Approximate values: calculated results with some random noise added.

Method: approximate PBE0; property: ε(-1/0) − Ev; structure: the Ta(Hf)-N(O) associate in monoclinic hafnia; value: 5.47 eV.
Modelling Y on Hf's site next to Y on Hf's site in HfZrO4 (Pc, an ordered alloy) with approximate DFT-r2SCAN, one finds that the ε(-2/0) − Ev is 0.20 eV.
[approximate DFT-r2SCAN] The ε(+1/+3) − Ev for Sn on In's site next to a vacancy of O in InGaZnO4 (P2/m, an ordered alloy) is 0.58 eV.
For P on Si's site next to a vacancy of Zr in ZrSiO4 (I41/amd) (remark: the host may rearrange around P_Si–v_Zr(+2); a lower state of P_Si–v_Zr(+2) may be missing; the host may rearrange around P_Si–v_Zr(+1); P_Si–v_Zr can rearrange into a lower defect), the approximate DFT-r2SCAN ε(+1/+2) − Ev is about -0.40 eV.
Q: What is the approximate PBE0 ε(+1/+3) − Ev for the Ti(Ga)-C(O) associate in β-gallium(III) oxide (C2/m)? A: 2.58 eV.
The table lists the approximate PBE0 ε(0/+1) − Ev for C on N's site next to Si on B's site in BN (F-43m) as 0.39 eV.
For the ε(+2/+3) − Ev for N on O's site next to N on O's site in β-Ga2O3 (C2/m), the approximate DFT-HSE06 value is about 2.0 eV.
We report the approximate PBE0 ε(-1/0) − Ev for the Zn(Al)-Be(Al) associate in wurtzite aluminum nitride as 0.94 eV.
As for a vacancy of O next to a vacancy of Si in alpha-quartz SiO2 (P3221), the ε(-1/0) − Ev with approximate PBE0 comes out at 4.51 eV.
In the case of the Sr(Hf)-Sr(Hf) associate in o-hafnia (Pca2_1) (remark: the host may rearrange around Sr_Hf–Sr_Hf(+2)), the ε(0/+2) − Ev from approximate DFT-r2SCAN is about -0.39 eV.
Going by approximate DFT-HSE06, the ε(0/+2) − Ev for the V(P)-Sn(In) associate in zinc-blende indium phosphide should be 1.49 eV.
Here the ε(-1/0) − Ev for the W(Hf)-Si(Hf) associate in m-hafnia is given by approximate DFT-r2SCAN as 3.7 eV.
For the Si(Hf)-C(O) associate in monoclinic hafnia (P2_1/c) (remark: C_O–Si_Hf(+6) has rearranged away from the named sites; C_O–Si_Hf(+6) may not be converged), the ε(+4/+6) − Ev at the approximate DFT-r2SCAN level of theory is 1.2 eV.
Evaluating the ε(+1/+2) − Ev for Mg vacancy in MgO (Fm-3m) with approximate PBE0 gives about 0.99 eV.
[approximate PBE0] The ε(-1/0) − Ev for the Y(Al)-La(Al) associate in corundum (aluminum oxide) is 8.76 eV.
Density functional theory with approximate DFT-r2SCAN puts the ε(-3/-2) − Ev for the V(Al)-Sc(Al) associate in w-aluminum nitride (remark: Sc_Al–v_Al can rearrange into a lower defect) at 1.7 eV.
Our approximate DFT-HSE06 estimate of the ε(-1/+1) − Ev for the H(i)-Ge(Si) associate in alpha-quartz silica is about 4.9 eV.
